Estimates for ideal, clean interfaces

molybdenum diphosphide (010) (Cmc2<sub>1</sub>)/magnesium silicon nitride (100) (Pna2<sub>1</sub>)
functional: surrogate r2SCAN+rVV10
remark: this method failed a lab check: work of separation
interface separation energy: 1.72 J/m²